Machine-learning estimates (not calculations)

With ML-r2SCAN+rVV10, we obtain for monolayer GeS/1T-TaS2 a rigid work of separation of 0.33 J/m². Calculations on monolayer h-BN/IrTe2 with ML-r2SCAN+rVV10 yield a rigid work of separation of 0.25 J/m². Calculations on monolayer MoSSe (S side down)/Sn(101) with ML-r2SCAN+rVV10 yield a rigid work of separation of 0.41 J/m². Calculations on monolayer SnSe on RuO2(110) with ML-r2SCAN+rVV10 yield a rigid work of separation of 1.81 J/m². With ML-r2SCAN+rVV10, we obtain for monolayer WSe2/NbN(100) a rigid work of separation of 0.89 J/m². With ML-r2SCAN+rVV10, we obtain for monolayer BiOBr/MoSi2(110) a rigid work of separation of 0.51 J/m². Calculations on monolayer InSe/Sb(0001) with ML-r2SCAN+rVV10 yield a rigid work of separation of 0.23 J/m². Calculations on monolayer ZrNCl/ZrC(100) with ML-r2SCAN+rVV10 yield a rigid work of separation of 0.52 J/m².